Properties predicted by machine learning for materials that may not exist (not first-principles results):

CoTh2C2 (space group I4/mmm, no. 139), (110) surface
functional: ML-DFT (r2SCAN)
H adsorption energy (r2SCAN): -0.90 eV

CoPrC2 (space group Cc, no. 9), (101) surface
functional: ML-BEEF-vdW, on RPBE's structures
BEEF-vdW adsorption energy of OH: -1.54 eV

ordered Hf0.75Zr0.25Si (space group Pm-3m, no. 221), (100) surface
functional: ML-RPBE
DFT-RPBE adsorption energy E_ads of C: 2.27 eV

KAuPr (space group P-62m, no. 189), (11-21) surface
functional: an ML model of the study of adsorption in HSE06 (starting from r2SCAN's structures)
C adsorption energy (HSE06): 2.85 eV

Al3CuMg (space group Pmma, no. 51), (102) surface
functional: ML-DFT (r2SCAN)
C adsorption energy (r2SCAN): 2.67 eV

BaCd2Tb (space group P4/mmm, no. 123), (001) surface
functional: ML-RPBE
DFT-RPBE adsorption energy E_ads of Cl: -2.74 eV

ZrGeTe (space group P4/nmm, no. 129), (001) surface
functional: ML-RPBE
DFT-RPBE adsorption energy E_ads of H: 0.75 eV

ThP (space group Fm-3m), (100) surface
functional: an ML model of the study of adsorption in HSE06+D4 (starting from r2SCAN's structures)
adsorption energy of nitrogen from HSE06 with the D4 dispersion correction: -0.33 eV